# Approximate values from a learned model (not first-principles results)

## Th6SiAs2S3 (C2/m)
ML-r2SCAN+rVV10 results
plasma frequency: 3.86 eV

## LaNiPd2Au9 (C2/m), (100) surface
ML-DFT (r2SCAN) results
work function: 4.62 eV

## Ni on top of Si(110)
ML-r2SCAN with HSE06 band edges results
remark: this method failed a lab check
electron barrier: 0.54 eV

## Sb40P5Se29Te26 glass
ML-r2SCAN+rVV10 results
remark: a learned potential made the glass
Young's modulus: 20.4 GPa

## Ag6SeS2(132) slab (C2/m)
ML-DFT (r2SCAN) results
ionization potential: 5.56 eV

## Ge39As19Te18Sn24 glass
ML-r2SCAN+rVV10 results
remark: a learned potential made the glass
Young's modulus: 42.4 GPa

## D03 Fe3Si(111)/TiO2(110) [P42/mnm] junction
ML-r2SCAN+rVV10 results
remark: this method failed a lab check
work of separation: 1.89 J/m²

## PuTi2O6 (C2/m)
ML-DFT (r2SCAN) results
electron effective mass: 8.4 m_e

## LiCaP (P4/nmm)
ML-r2SCAN+rVV10 results
remark: without LO-TO splitting
highest zone-center phonon: 415 cm-1

## Na4Li4Al2Ga (Pm)
ML-DFT (r2SCAN) results
plasma frequency: 3.49 eV

## SrZn11B3SbN10 (Cmcm)
ML-DFT (r2SCAN) results
predicted band gap: 0.87 eV

## Zr7B2N6(10-12) slab (P-3m1)
ML-DFT (r2SCAN) results
work function: 2.80 eV

## GaSb0.75As0.25/Zn0.3125Cd0.6875Se0.875Te0.125 heterojunction, (001) orientation, at the in-plane lattice constant of GaAs
ML-HSE06 + spin-orbit coupling results
remark: this method failed a lab check
electron barrier from the first layer into the second: -0.54 eV

## Im-3m Fe(111) on P63/mmc MoSe2(0001)
ML-r2SCAN+rVV10 results
remark: this method failed a lab check
work of separation: 1.16 J/m²

## amorphous In56Al26Sn10Mg8 oxide
ML-r2SCAN+rVV10 results
remark: a learned potential made the glass
formation energy: -2.21 eV/atom

## ScAlGeO5 (Pbam)
ML-DFT (r2SCAN) results
shear modulus: 104 GPa

## hexagonal Co(10-11)/rhombohedral Al4C3(0001) interface
ML-r2SCAN+rVV10 with HSE06 band edges results
remark: this method failed a lab check
electron barrier: 0.74 eV

## V3Ru/a-ZrO2 stack
ML-DFT (r2SCAN) results
remark: a learned potential made the glass; this method failed a lab check
effective work function: 4.02 eV

## SnH34C28Br4 (P-4m2)
ML-r2SCAN+rVV10 results
predicted band gap: 2.60 eV

## 44.9Al2O3-46.4HfO2-8.7ZnO glass (mol%)
ML-r2SCAN+rVV10 results
remark: a learned potential made the glass
formation energy: -3.34 eV/atom

## 57ZnO-32SnO2-11MgO glass (mol%)
ML-r2SCAN+rVV10 results
remark: a learned potential made the glass
formation energy: -1.77 eV/atom

## Fr2CsAmBr6 (Fm-3m)
ML-r2SCAN+rVV10 results
formation energy: -1.97 eV/atom

## Tb3PS3 (I4132), neutral vacant S site (Va_S), S-rich chemical potentials
ML-DFT (r2SCAN) results
formation energy: 4.38 eV

## SrPd2As2 (I4/mmm)
ML-DFT (r2SCAN) results
bulk modulus: 89 GPa

## CaCl2 (Pnma), (011) surface, from the bulk band edges
ML-hybrid DFT (HSE06) results
ionization potential: 8.83 eV

## HgTa(PO4)2 (C2/m)
ML-DFT (r2SCAN) results
predicted band gap: 2.22 eV

## TaCdRh2 (I4/mmm), (001) surface
ML-DFT (r2SCAN) results
work function: 3.92 eV

## NaMg2Si4As7 (P21)
ML-DFT (r2SCAN) results
bulk modulus: 52 GPa

## MgRh5Ga4 (P4/mmm)
ML-DFT (r2SCAN) results
bulk modulus: 193 GPa

## a-Ta0.8Sm0.2O2.3/GaN
ML-r2SCAN with hybrid band edges results
remark: a learned potential made the glass; this method failed a lab check; 4f levels left out
electron barrier: 1.44 eV

## potassium metaarsenate (KAsO3) (P-1), C incorporated on the O sublattice (C_O)
ML-hybrid DFT (HSE06) results
remark: further charges may be stable
transition level above valence band (0/-1): 3.72 eV

## scandium oxyorthosilicate (Sc2SiO5) (C2/c)
ML-hybrid DFT (HSE06) results
static dielectric constant: 12.4